At the ML-r2SCAN+rVV10 level, amorphous Ge23S18Si12Te47 (remark: a learned potential made the glass) shows an elastic modulus (E) of 19.4 GPa.

According to ML-r2SCAN+rVV10, Fm-3m Co2MnGa(110) on Cmm2 V2MoO8(010) (remark: this method failed a lab check) has a separation work of 2.26 J m⁻².

At the ML-r2SCAN with HSE06's shift level, amorphous Sr54S46 oxynitride with 50% N (remark: a learned potential made the glass; this method failed a lab check) shows a predicted optical band gap (Tauc) of 3.92 eV.

According to ML-hybrid DFT (HSE06), substitutional Ni on the As site (Ni_As) in AgAl3As2Se2 (space group P-4m2, #115) (remark: further charges may be stable) has a (0/-1) level relative to the valence band maximum of 0.59 eV.

According to ML-DFT (r2SCAN), the InP(001)/PdGe interface has an interfacial energy of 0.75 J m⁻².

According to ML-DFT (r2SCAN), K2PbTe3O12 (space group R-3m, #166) has an electron effective mass of 0.38 mₑ.

At the ML-DFT (r2SCAN) level, Ca6La12Ti9Se14S28 (space group P3) (at 300 K) shows a lattice thermal conductivity κ_pure of isotopically pure material of 1.00 W m⁻¹ K⁻¹.

According to ML-G0W0 with spin-orbit coupling, AgPSn2Se6 (space group Cc, #9) has a predicted Eg of 1.61 eV.

According to ML-DFT (r2SCAN), TiCoAs (space group F-43m, #216) (T/K = 300) has a lattice thermal conductivity κ_pure of isotopically pure material of 36 W m⁻¹ K⁻¹.

According to ML-r2SCAN+rVV10, a chalcopyrite MgGeSb2(110) slab has an E_vac − E_VBM of 4.96 eV.

According to ML-r2SCAN+rVV10, ML InSe on a Rh(111) electrode has a work of adhesion W_adh for rigid separation of 1.19 J m⁻².

At the ML-hybrid DFT (HSE06) level, Rb3As5O9 (space group P31m, #157) shows a predicted Eg of 4.53 eV.

According to ML-DFT (r2SCAN), CrGa4Ge (space group P422) has a plasma energy of 2.86 eV.

At the ML-r2SCAN+U level, Ce2TeCl3 (space group C2/m, #12) shows a predicted Eg of 0.30 eV.

At the ML-r2SCAN+rVV10 level, a Ba2NiRhSi2(112) slab (space group P-4m2, #115) shows a vacuum work function of 2.82 eV.

At the ML-r2SCAN+rVV10 level, tetragonal TaP(001)/fcc Cu(110), fit 2 (remark: this method failed a lab check) shows a separation work of 4.01 J m⁻².

According to ML-r2SCAN, quasi-harmonic to first order, CrHfO2 (space group R-3m, #166) has a r²SCAN orientation-averaged coefficient of linear thermal expansion at 300 K of 6.8 ppm/K.

At the ML-DFT (r2SCAN) level, largely disordered Ca3La/a-HfO2 (remark: a learned potential made the glass) shows a work of adhesion Wad for rigid separation of 3.38 J m⁻².

According to ML-PBEsol + SOC, Cu2Al (space group Pnma, #62) has a ρ(300 K) of 5.4 μΩ-cm.

According to ML-DFT (r2SCAN), the Si(110)/TaRu interface, with S segregation has an interfacial energy of -0.14 J m⁻².

At the ML-DFT (r2SCAN) level, Bi2PdHfSe6 (space group P21) shows a B0 of 26.4 GPa.

According to ML-r2SCAN+rVV10 with HSE06 band edges, the LiTaO3(11−20)/Tl(0001) interface has an electron Schottky barrier of 0.88 eV.

According to ML-DFT (r2SCAN), the (01-11) surface of RbK3(SeO4)2 (space group P-3m1) has an E_vac − E_VBM of 5.74 eV.

At the ML-DFT (r2SCAN) level, Fe2MgRuP2 (space group Pmc2_1, #26) shows a plasma energy of 1.42 eV.

At the ML-r2SCAN with HSE06 band edges level, ScAg on Ge(110) (remark: this method failed a lab check) shows an electron Schottky barrier of 0.45 eV.

At the ML-DFT (r2SCAN) level, the Y–Sn antisite pair in YMoSn3 (space group Pm-3n, #223) (charge: 0) shows an energy cost of swapping two nearby atoms of 1.40 eV.

At the ML-DFT (r2SCAN) level, Cd3TeS2 (space group Cc, #9) shows a mean κ_lat at 300 K with no phonon–isotope scattering (r2SCAN phonon BTE) of 4.3 W m⁻¹ K⁻¹.

According to ML-DFT (r2SCAN), a neutral missing S atom (v_S) in Ag2NiPS4 (space group I-4, #82) (S-rich conditions) has a defect formation enthalpy ΔHf of 1.66 eV.

At the ML-DFT (r2SCAN) level, a K2SrHgSbAs(021) slab (space group Pmc2_1, #26) shows an E_vac − E_VBM of 2.77 eV.

At the ML-DFT (r2SCAN) level, a neutral missing Hf atom (v_Hf) in HfZrZn3 (space group Cmcm, #63) (Hf-rich conditions) shows a defect formation enthalpy ΔHf of 3.08 eV.

According to ML-r2SCAN+rVV10, a silver monobromide(111) slab (space group P4/nmm, #129) has an E_surf of 0.27 J m⁻².

According to ML-r2SCAN+rVV10, BiScO4 (space group P-42_1m, #113) has a mean κ_lat at 300 K with no phonon–isotope scattering (r2SCAN phonon BTE) of 13.7 W m⁻¹ K⁻¹.